| Compound | Functional | Result |
|---|---|---|
| film of Sr₄P₂O (101) on MgAl₂O₄ (110) | ML-r²SCAN+rVV10 with HSE06 band edges | valence band offset ΔE_v (positive if lower in MgAl₂O₄) 3.74 eV |
| Pbam Bi2Al4O9(010) on P21 Te2O5(001) | ML-r²SCAN+rVV10 with HSE06 band edges | valence band offset ΔE_v (positive if lower in Te₂O₅) 0.93 eV |
| P63/mmc WS2(0001) on Fd-3m Si(111), fit 2 | ML-r²SCAN+rVV10 with HSE06 band edges | valence band offset ΔE_v (positive if lower in Si) -0.10 eV |
| film of SrHfO₃ (001) on CuInSe₂ (110), fit 2 | ML-r²SCAN+rVV10 with HSE06 band edges | valence band offset ΔE_v (positive if lower in CuInSe₂) -2.67 eV |
| film of Cu₂ZnGeS₄ (001) on Si (111) | ML-r²SCAN+rVV10 with HSE06 band edges | valence band offset ΔE_v (positive if lower in Si) -0.14 eV |
| P-3m1 CaCd2P2(0001) on R-3m Ca2Pt3O8(0001) | ML-r²SCAN+rVV10 with HSE06 band edges | valence band offset ΔE_v (positive if lower in Ca₂Pt₃O₈) 1.43 eV |
| Fm-3m CaTe(100) on Cmc21 Si2N2O(100), fit 2 | ML-r²SCAN+rVV10 with HSE06 band edges | valence band offset ΔE_v (positive if lower in Si₂N₂O) 2.40 eV |
| film of LiCoO₂ (101̄4) on Si (100), fit 2 | ML-r²SCAN+rVV10 with HSE06 band edges | valence band offset ΔE_v (positive if lower in Si) -1.97 eV |
| film of ZrGeO₄ (001) on CsO (011) | ML-r²SCAN+rVV10 with HSE06 band edges | valence band offset ΔE_v (positive if lower in CsO) -4.43 eV |
| film of cubic CdSe (111)A on HgCdTe₂ (100) [zincblende (110)] | ML-r²SCAN+rVV10 with HSE06 band edges | valence band offset ΔE_v (positive if lower in HgCdTe₂) -0.70 eV |
| film of LaCrO₃ (100) on InGaP₂ (112) [zincblende (110)] | ML-r²SCAN+rVV10 with HSE06 band edges | valence band offset ΔE_v (positive if lower in InGaP₂) -2.00 eV |
| film of Sr₂Sn (001) on MgF₂ (110) | ML-r²SCAN+rVV10 with HSE06 band edges | valence band offset ΔE_v (positive if lower in MgF₂) 7.04 eV |